Neural-network predictions for materials that may not exist (not simulated directly)

According to ML-HSE06+D3, MgCdBe2Te4 in I-42m has a formation energy of -0.56 eV per atom.

According to ML-r2SCAN+rVV10, a dilute Ge solute in Bi in R-3m has a heat of solution from its element of 0.67 eV.

According to ML-HSE06 hybrid DFT, V4In2NiCl4F14 in P-1 has an electronic permittivity of 3.04.

At the ML-r2SCAN+rVV10 level, R-3m Sb(0001) on F-43m BeSe(110) (remark: this method failed a lab check) shows a work of separation of 0.21 J/m².

At the ML-r2SCAN+rVV10 level, Zn2OSe in P-4m2 (remark: without LO-TO splitting) shows a highest zone-center phonon frequency of 446 cm⁻¹.

At the ML-r2SCAN meta-GGA level, Zr2Pt7Au in Amm2 shows a plasma frequency of 3.75 eV.

At the ML-r2SCAN+U and HSE06 level, MnTa2O6 in P-31m shows an electronic permittivity of 4.36.

At the ML-r2SCAN meta-GGA level, the NiAs2–BeTe (110) interface shows an interface energy of 1.15 J/m².

At the ML-r2SCAN+rVV10 level, NiAl (110) bonded to TaN (11−20) (ε-TaN structure) (remark: this method failed a lab check) shows a work of separation of 1.99 J/m².

According to ML-r2SCAN meta-GGA, NdAu2Si2 in I4/mmm has a plasma frequency of 5.08 eV.

At the ML-r2SCAN+rVV10 level, monolayer ZrS3 on TiS2 shows a unrelaxed work of separation of 0.27 J/m².

According to ML-r2SCAN meta-GGA, Ag2AlGaTe4 in I-4 has an electronic permittivity by r2SCAN of 8.7.

At the ML-r2SCAN+rVV10 level, Rb6Sr2In2PoBr10 in P-3m1 shows a hole mass of 1.84 m_e.

At the ML-r2SCAN meta-GGA level, a neutral Pd vacancy in Sc3Pd4 in R-3 (Pd-rich) shows a formation energy of 1.63 eV.

According to ML-r2SCAN meta-GGA, MoO3·H2O in P1 has an electronic permittivity by r2SCAN of 3.69.

At the ML-r2SCAN meta-GGA level, BaLa3CuSi4Pd10 in P4/mmm shows a bulk modulus of 101 GPa.